Sr(111) on IrO2(100) (rutile type) was studied in ML-r²SCAN+rVV10 (remark: this method failed a lab check), where its work of separation equals 3.99 J/m².